Machine-learning estimates for known or invented materials (not calculations)

crystal; symmetry; theory; result
Hf5Ge7N; P63/mmc; ML-r²SCAN; imaginary part of the interband dielectric function at 1.5 eV 28.8
La2AcPuO8; P2/m; ML-r2SCAN shifted to the HSE06 gap; ideal solar cell efficiency η (thickness L = 0.5 μm, direct absorption) 10.5 %